triclinic LaPS4 in P-1 by ML-r2SCAN+rVV10 shifted to the HSE06 gap → c-axis refractive index at 589 nm 2.39
tetragonal Pr2VSbO8 in I-4m2 by ML-r2SCAN shifted to the HSE06 gap → c-axis refractive index at 589 nm 2.05
orthorhombic Na2YScAg2Sb2Se8 in Pmmn by ML-r2SCAN shifted to the HSE06 gap → c-axis refractive index at 589 nm 3.93
tetragonal CaAg2P4O12 in P4/nbm by ML-r2SCAN shifted to the HSE06 gap → c-axis refractive index at 589 nm 1.70
orthorhombic Sr2SiS4 in Pnma by ML-r2SCAN+rVV10 shifted to the HSE06 gap → c-axis refractive index at 589 nm 2.09
orthorhombic GaCl2F in Pnna by ML-r2SCAN+rVV10 shifted to the HSE06 gap → c-axis refractive index at 589 nm 1.65
monoclinic BiTeBr in Pm by ML-r2SCAN shifted to the HSE06 gap+SOC → c-axis refractive index at 589 nm 3.77
orthorhombic MgMnGe4O10 in Cmcm by ML-r2SCAN+U shifted to the HSE06 gap → c-axis refractive index at 589 nm 1.79
monoclinic Cs3Rb6Hg3I10Cl5 in P2_1/c by ML-r2SCAN+rVV10 shifted to the HSE06 gap → c-axis refractive index at 589 nm 1.93
ZnRh2O4 in Pnma by ML-r2SCAN shifted to the HSE06 gap → c-axis refractive index at 589 nm 2.86
rhombohedral Sc6UO12 in R-3 by ML-r2SCAN+U shifted to the HSE06 gap → c-axis refractive index at 589 nm 2.09
Bi3O4I in P4/mmm by ML-r2SCAN shifted to the HSE06 gap → c-axis refractive index at 589 nm 2.61
H2Se in Pbcm by ML-r2SCAN+rVV10 shifted to the HSE06 gap → c-axis refractive index at 589 nm 1.94
orthorhombic LaBiW2O9 in Pnma by ML-r2SCAN shifted to the HSE06 gap → c-axis refractive index at 589 nm 2.22
tetragonal RaAg2SiS4 in I-42m by ML-r2SCAN shifted to the HSE06 gap → c-axis refractive index at 589 nm 2.35
rhombohedral NaReIrPbF12 in R-3 by ML-r2SCAN shifted to the HSE06 gap → c-axis refractive index at 589 nm 1.65
C7H7KO6S in P2 by ML-r2SCAN shifted to the HSE06 gap → c-axis refractive index at 589 nm 1.68
rhombohedral HgNiS2 in R-3m by ML-r2SCAN shifted to the HSE06 gap → c-axis refractive index at 589 nm 4.26
CrTi3(PO4)6 in R3 by ML-r2SCAN shifted to the HSE06 gap → c-axis refractive index at 589 nm 2.21
tetragonal Li2BaSnSe4 in I-42m by ML-r2SCAN+rVV10 shifted to the HSE06 gap → c-axis refractive index at 589 nm 2.46
Li6TaVS8 in P-4m2 by ML-r2SCAN shifted to the HSE06 gap → c-axis refractive index at 589 nm 2.18
monoclinic Li3Al8Cu3Ag2Te16 in C2/c by ML-r2SCAN+rVV10 shifted to the HSE06 gap → c-axis refractive index at 589 nm 3.00
LaGeBO5 in P3121 by ML-r2SCAN shifted to the HSE06 gap → c-axis refractive index at 589 nm 1.83
monoclinic NaTeF5 in C2/c by ML-r2SCAN shifted to the HSE06 gap → c-axis refractive index at 589 nm 1.55